Predictions of a model fitted to DFT for real and hypothetical materials (not simulated directly):

According to ML-PBEsol, Sc4FeGa3 (space group P4/mmm) has an E$_{form}$ of -0.54 eV atom⁻¹.